Estimated by a model fitted to DFT

formula	method	remark	work of separation [J/m²]
cubic ZnS(100) with a cubic HfB12(100) overlayer	ML-predicted r2SCAN+rVV10	this method failed a lab check: work of separation	1.6
monoclinic NbAs2(001) with a tetragonal Nb3B2(100) overlayer	ML-predicted r2SCAN+rVV10	-	3.8
rhombohedral Cs2O(0001) with a hexagonal CrSb(10-10) overlayer	ML-predicted r2SCAN+rVV10	this method failed a lab check: work of separation	0.5
orthorhombic Si2N2O(110) with a cubic Nb3Sn(110) overlayer	ML-predicted r2SCAN+rVV10	this method failed a lab check: work of separation	2.7
cubic C(100) with a tetragonal ZrSiSe(001) overlayer	ML-predicted r2SCAN+rVV10	this method failed a lab check: work of separation	1.9
cubic AlP(110) with a hexagonal SrPd5(0001) overlayer	ML-predicted r2SCAN+rVV10	this method failed a lab check: work of separation	2.5
hexagonal NbSi2(10-11) with a tetragonal MnIr(110) overlayer	ML-predicted r2SCAN+rVV10	-	4
hexagonal Al5C3N(0001) with a cubic ScPd3(111) overlayer	ML-predicted r2SCAN+rVV10	this method failed a lab check: work of separation	1.9
trigonal CaMg2Bi2(0001) with a cubic YSe(100) overlayer	ML-predicted r2SCAN+rVV10	this method failed a lab check: work of separation	0.7
orthorhombic Ca2Sn(001) with a hexagonal GaN(10-10) overlayer	ML-predicted r2SCAN+rVV10	-	1.6
tetragonal TiAl(101) with a hexagonal LaZn5(11-21) overlayer	ML-predicted r2SCAN+rVV10	-	2.7
P63/mmc ScTe(10-10) on Pm-3m CoAl(110)	ML-predicted r2SCAN+rVV10	-	1.3
orthorhombic SrGa2Te4(010) with a cubic K2PdCl6(111) overlayer	ML-predicted r2SCAN+rVV10	-	0.5
cubic LaP(100) with a tetragonal Ni3P(110) overlayer	ML-predicted r2SCAN+rVV10	this method failed a lab check: work of separation	1.8
orthorhombic FeSe2(001) with an α2-Ti3Al(10-10) overlayer	ML-predicted r2SCAN+rVV10	this method failed a lab check: work of separation	3.9
tetragonal CuAlS2(110) with a hexagonal NiAs(10-10) overlayer	ML-predicted r2SCAN+rVV10	this method failed a lab check: work of separation	1.1